## AgCNH$_{2}$S$_{2}$ (I-42d, No. 122)
ML-r2SCAN meta-GGA results
∂E$_{g}$/∂p: -42 meV/GPa

## Sc4Mo5 (C2/m)
ML-r2SCAN meta-GGA results
C$_{33}$: 182 GPa

## Zr$_{2}$Ni$_{2}$Ga$_{7}$Ge (I4mm, No. 107)
ML-r2SCAN meta-GGA results
ħω_p (intraband, unscreened): 3.9 eV

## Pt2PTe2 (P63/mmc)
ML-r2SCAN+rVV10 results
bulk resistivity × electron mean free path: 16 ×10⁻¹⁶ Ω m²

## CoAu$_{3}$ (Pm-3m, No. 221)
ML-r2SCAN meta-GGA results
phonon free energy at 100 K: 11 meV/atom

## Sc$_{6}$Si$_{2}$AsTe$_{3}$ (C2/m, No. 12)
ML-r2SCAN meta-GGA results
total solar absorptance of an opaque surface: 58 %

## ordered GeAl$_{0.5}$In$_{0.5}$ (P4/mmm, No. 123)
ML-r2SCAN meta-GGA results
wavelength of the reflectance dip: 536 nm

## NaScSe$_{2}$ (R-3m, No. 166)
ML-HSE06 hybrid DFT results
estimated band gap with SOC: 2.1 eV

## KAlF$_{4}$ (I4/mcm, No. 140)
ML-r2SCAN shifted to the HSE06 gap results
refractive index perpendicular to the c axis at 589 nm: 1.4

## Rh$_{3}$Pt$_{2}$Ge$_{2}$ (R-3m, No. 166)
ML-r2SCAN meta-GGA results
hyperbolic bandwidth: 0.00 eV

## MgCdCuO$_{3}$ (C2/m, No. 12)
ML-r2SCAN shifted to the HSE06 gap results
Abbe number: 10

## Ba$_{5}$RhAl$_{5}$ (P-6m2, No. 187)
ML-r2SCAN meta-GGA results
volume per atom: 33 Å^3/atom

## GaMo$_{3}$N$_{5}$ (P1, No. 1)
ML-r2SCAN meta-GGA results
magnetization: 0.01 T

## K$_{5}$H$_{4}$F (R-3m, No. 166)
ML-r2SCAN meta-GGA results
cohesive energy: 2.2 eV atom⁻¹

## Nb$_{2}$MoGe$_{2}$ (P-6m2, No. 187)
ML-r2SCAN meta-GGA results
ε$_{2}$^inter(0.5 eV): 68

## Nd$_{2}$Gd$_{4}$O$_{9}$ (P-1, No. 2)
ML-r2SCAN meta-GGA results
reflectance R (hν < E$_{g}$): 0.12

## KCo(CO$_{3}$)$_{2}$ (R-3, No. 148)
ML-r2SCAN+U results
∂E$_{g}$/∂p: 25 meV/GPa

## SeV$_{8}$ (I4/mmm, No. 139)
ML-r2SCAN meta-GGA results
reflectance (λ = 450 nm): 56 %

## Ti$_{5}$Mo$_{4}$Au (P4/mmm, No. 123)
ML-r2SCAN meta-GGA results
ε$_{2}$^inter(2 eV): 19

## Cs$_{4}$HfTiAs$_{4}$O$_{16}$ (Pnma, No. 62)
ML-HSE06 hybrid DFT results
estimated minimum direct band gap: 5.2 eV

## TaNbWMo3 (P21/m)
ML-r2SCAN meta-GGA results
SOC-corrected cohesive energy: 6.5 eV atom⁻¹

## Ti8C2N3 (C2/m)
ML-r2SCAN meta-GGA results
ε$_{2}$^inter(1 eV): 32

## K$_{25}$ZrAs$_{7}$O$_{32}$ (Fdd2, No. 43)
ML-r2SCAN meta-GGA results
density of states effective mass of holes: 16 m₀

## Sc3RhAl3Ge2 (P-62m)
ML-r2SCAN meta-GGA results
smallest principal Drude plasma energy ħω_p: 2.6 eV